Surrogate-model predictions

According to ML-predicted r2SCAN+rVV10, Pt3Sn(111) on IrO2(110) (rutile structure) (remark: this method has passed no lab check, and failed one on pairs that react) has a reversible work per unit area to separate the interface into two free surfaces of 2.26 J/m2.